# Predictions of a model fitted to DFT for materials that may not exist

| compound | method | conduction offset (film less substrate) [eV] |
|---|---|---|
| cubic ScF3(110)/cubic KHgF3(100), lattice match 2 | ML-r2SCAN+rVV10 with HSE06 band edges | 3.7 |
| cuprite Cu2O(110)/orthorhombic Rh2S3(010) | ML-r2SCAN+rVV10 with HSE06 band edges | 0.7 |